ML-r2SCAN with hybrid band edges predicts that amorphous Sc0.8In0.2O1.5 on GaN (remark: a learned potential made the glass; this method failed a lab check) has an electron barrier of 0.7 eV.

ML-r2SCAN with hybrid band edges gives the In2AsP–a-Si2P2O9 interface (remark: a learned potential made the glass; this method failed a lab check) an electron barrier of 4.9 eV.

ML-r2SCAN with hybrid band edges gives the SiGe–a-BeO interface (remark: a learned potential made the glass; this method failed a lab check) an electron barrier of 3.6 eV.

ML-r2SCAN with hybrid band edges predicts that the gallium nitride–a-Sc0.6Ge0.4O1.7 interface (remark: a learned potential made the glass; this method failed a lab check) has an electron barrier of 1.7 eV.

ML-r2SCAN with hybrid band edges gives amorphous Sc0.9N0.1O1.6 on GaN (remark: a learned potential made the glass; this method failed a lab check) an electron barrier of 1.7 eV.

ML-r2SCAN with hybrid band edges gives amorphous Y0.6Si0.4O1.7 on InAs (remark: a learned potential made the glass; this method failed a lab check) an electron barrier of 3.9 eV.

ML-r2SCAN with hybrid band edges predicts that amorphous B0.6Sm0.4O1.5 on monolayer MoTe2 (remark: a learned potential made the glass; this method failed a lab check; 4f levels left out) has an electron barrier of 2.6 eV.

ML-r2SCAN with hybrid band edges gives amorphous Zr0.6Sn0.4O2 on 4H-SiC (remark: a learned potential made the glass; this method failed a lab check) an electron barrier of -0.5 eV.